Properties predicted by machine learning (not calculations).

Compound & Space group & Case & Theory & Remark & Result \\
\hline
C12H14Cl4CuF2N2 & P21/c & - & ML-r2SCAN+rVV10 & - & hole mass 11 m0 \\
VRh$_3$/GaN(000$\bar{1}$) & - & - & ML-r2SCAN with HSE06 band edges & this method failed a lab check & Φ$_{Bn}$ 1.1 eV \\
RaSr$_3$Sn$_2$ & No. 26 & - & ML-r2SCAN+rVV10 & - & bulk modulus 26 GPa \\
AlSb$_{0.5625}$P$_{0.4375}$/InP$_{0.75}$As$_{0.25}$ heterostructure, coherently strained to (001)-oriented In$_{0.5625}$Al$_{0.4375}$As & - & - & ML-HSE06+SOC & this method failed a lab check & barrier height for electrons going from AlP$_{0.4375}$Sb$_{0.5625}$ to InAs$_{0.25}$P$_{0.75}$ -0.5 eV \\
crystalline TaTiN2 on amorphous HfO2 with 2 O/nm² between them & - & - & ML-r²SCAN & a learned potential made the glass & unrelaxed work of separation 3.5 J m-2 \\
glassy Si$_{0.94}$La$_{0.06}$O$_{1.006}$N$_{0.643}$ & - & - & ML-r2SCAN+rVV10 & a learned potential made the glass & formation energy per atom (E$_{form}$) -2.2 eV atom⁻¹ \\
TiAl$_3$/SiGe(100) & - & - & ML-r²SCAN & - & interfacial energy γ 1.0 J m-2 \\
Sr$_2$Cu$_3$Ga & No. 69 & - & ML-r²SCAN & - & intraband plasma frequency 4.2 eV \\
Ac$_3$CoO$_6$ & No. 36 & at 300 K & ML-r2SCAN+U & - & lattice contribution to thermal conductivity in the isotopically pure limit 2.5 W m-1 K-1 \\
ZrTiO$_4$ & No. 13 & Nb$_{Zr}$ & ML-r2SCAN with HSE06 band edges & further charges may be stable & charge-state transition level (0/+) referenced to the VBM 3.5 eV \\
Nd$_2$WO$_6$ & No. 19 & - & ML-r²SCAN & without LO-TO splitting & top zone-centre optical mode 851 cm-1 \\
WMnRuGa & No. 216 & - & ML-r²SCAN & - & shear modulus 128 GPa \\
amorphous Nb94Al6 oxynitride with 27% N & - & - & ML-r2SCAN+rVV10 & a learned potential made the glass & formation energy per atom (E$_{form}$) -2.4 eV atom⁻¹ \\
Cu$_2$SnTe$_3$(121) (Imm2) on a ZnPtF$_6$(11$\bar{2}$0) (R$\bar{3}$) substrate, fit 2 & - & - & ML-r2SCAN+rVV10 with HSE06 band edges & this method failed a lab check & Φ$_{Bn}$ 0.7 eV \\
CsRb$_3$KHg & No. 44 & - & ML-r²SCAN & - & bulk modulus 8 GPa \\
(0001)-oriented Mg$_2$V$_2$C surface & No. 164 & - & an ML model of the study of adsorption in HSE06+D4 (starting from r2SCAN's structures) & - & HSE06+D4 adsorption energy of carbon 3.5 eV \\